Calculated results with some random noise added

Calculations on the Cl-Sn pair (Cl(O)–Sn(Zn)) in wurtzite zinc oxide [P6₃mc] with approximate HSE yield an E_bind (Cl(O)⁺¹ + Sn(Zn)⁺¹ + e⁻ → (Cl(O)–Sn(Zn))⁺¹, positive means attraction) of 0.02 eV.

Calculations on the N-Y pair (N(O)–Y(Hf)) in ordered Hf₀.₅Zr₀.₅O₂ [Pc] (an ordered alloy) with approximate HSE (remark: the host may rearrange around N_O–Y_Hf(+4); N_O–Y_Hf(+4) may not be converged; the host may rearrange around N_O(+5); N_O(+5) may not be converged) yield an E_bind (N(O)⁺⁵ + Y(Hf)⁻¹ → (N(O)–Y(Hf))⁺⁴, positive means attraction) of 1.14 eV.

Calculations on the B-Sc pair (B(Si)–Sc(Si)) in 4H-silicon carbide with approximate HSE yield an E_bind (neutral pair from neutral constituents, positive means attraction) of 1.18 eV.

With approximate HSE, we obtain for the Mg-vacancy pair (Mg(Zr)–V(O)) in monoclinic zirconia a (−1/0) charge transition level below the CBM of 1.21 eV.

Calculations on Hf on Ga's site next to a vacancy of O in β-Ga2O3 [C2/m] with approximate HSE (remark: Hf_Ga–v_O(+3) has rearranged away from the named sites) yield an E_bind (Hf(Ga)⁺¹ + V(O)⁺² → (Hf(Ga)–V(O))⁺³, positive means attraction) of -1.05 eV.

Calculations on the Ge-In pair (Ge(Ga)–In(Ga)) in wurtzite gallium nitride with approximate HSE yield an E_bind (neutral pair from neutral constituents, positive means attraction) of 0.24 eV.

Calculations on the Zr-vacancy pair (Zr(Hf)–V(Hf)) in polar orthorhombic hafnium oxide [Pca2₁] with approximate HSE (remark: Zr_Hf–v_Hf(-4) may not be converged; Zr_Hf–v_Hf can rearrange into a lower defect; v_Hf(-4) may not be converged; v_Hf can rearrange into a lower defect) yield an E_bind (Zr(Hf)⁰ + V(Hf)⁻⁴ → (Zr(Hf)–V(Hf))⁻⁴, positive means attraction) of -0.34 eV.

With approximate r²SCAN, we obtain for Cᵢ diffusion in orthorhombic yttrium fluoride (+4 charge state) a migration energy along [0 1 0] of 1.76 eV.

With approximate r²SCAN, we obtain for migration of the Pd(Ni)–V(Ni) pair in fluorite-type nickel disilicide (remark: In r2SCAN the search met a form with two or more host atoms on other elements' sites, 2.0 eV under the path's top) a three-dimensional migration energy of 2.78 eV.

Calculations on interstitial O next to interstitial O in beta-Si3N4 [P63/m] with approximate HSE (remark: O_i–O_i can rearrange into a lower defect; the host may rearrange around O_i(-2)) yield an E_bind (Oᵢ⁻² + Oᵢ⁰ → (Oᵢ–Oᵢ)⁻², positive means attraction) of 1.9 eV.

Calculations on the La-vacancy pair (La(Al)–V(O)) in alpha-alumina [R3̄c] with approximate HSE yield an E_bind (La(Al)⁰ + V(O)⁻² → (La(Al)–V(O))⁻², positive means attraction) of 1.87 eV.

With approximate HSE, we obtain for the Al-Ge pair (Al(Y)–Ge(Y)) in cubic yttrium oxide (remark: some electrons of Al_Y–Ge_Y(-3) may be the host's own; some electrons of Al_Y–Ge_Y(-5) may be the host's own; Al_Y–Ge_Y(-5) may not be converged) a (−5/−3) charge transition level above the VBM of 5.37 eV.

Calculations on the As-C pair (As(Si)–C(Si)) in c-silicon with approximate HSE yield an E_bind (As(Si)⁺¹ + C(Si)⁰ + 2 e⁻ → (As(Si)–C(Si))⁻¹, positive means attraction) of 0.27 eV.

With approximate HSE, we obtain for Mn migration by the interstitial mechanism in SiGe [F-43m] (ordered zinc-blende, charge +1, unpaired electrons: 4) a three-dimensional migration energy of 0.65 eV.

With approximate HSE, we obtain for Mnᵢ diffusion in α-quartz germanium dioxide (+2 charge state, unpaired electrons: 5) a migration energy along [0 0 1] of 0.09 eV.

With approximate HSE, we obtain for the Al-Mg pair (Al(Ti)–Mg(Ti)) in rutile (titanium dioxide) (remark: sensitive to the host's soft mode) an E_bind (Fermi level at the host's own trapped electron's level, positive means attraction) of -0.28 eV.

With approximate HSE, we obtain for Cl on O's site next to N on O's site in Cu2O [Pn-3m] (remark: Cl_O–N_O can rearrange into a lower defect) an E_bind (Cl(O)⁺¹ + N(O)⁻¹ → (Cl(O)–N(O))⁰, positive means attraction) of 1.06 eV.

With approximate HSE, we obtain for O on S's site next to a vacancy of Mo in 2H-MoS2 [P63/mmc] (remark: v_Mo(-3) may not be converged) an E_bind (E_F at the CBM, positive means attraction) of 0.48 eV.

With approximate HSE, we obtain for F on O's site next to a vacancy of La in hexagonal La2O3 [P-3m1] (remark: F_O–v_La can rearrange into a lower defect) an E_bind (E_F at midgap, positive means attraction) of 1.1 eV.

Calculations on migration of the Si(In)–V(In) pair in bixbyite indium oxide (-2 charge state) with approximate HSE yield a three-dimensional migration energy of 2.18 eV.

Calculations on Agᵢ diffusion in wurtzite aluminum nitride (+1 charge state) with approximate HSE yield a migration barrier in the (0 0 1) plane of 1.06 eV.

Calculations on the Sn-Sn pair (Sn(In)–Sn(In)) in zinc-blende indium phosphide [F4̄3m] with approximate HSE yield an E_bind (Sn(In)⁺¹ + Sn(In)⁺¹ → (Sn(In)–Sn(In))⁺², positive means attraction) of -0.74 eV.

With approximate HSE, we obtain for the Al-Si pair (Al(C)–Si(C)) in carbon [Fd3̄m] an E_bind (Al(C)⁻¹ + Si(C)⁰ → (Al(C)–Si(C))⁻¹, positive means attraction) of -3.45 eV.

With approximate HSE, we obtain for the Mg-H pair (Mg(Ga)–Hᵢ) in zinc-blende gallium arsenide [F4̄3m] an E_bind (Mg(Ga)⁻¹ + Hᵢ⁺¹ → (Mg(Ga)–Hᵢ)⁰, positive means attraction) of 0.9 eV.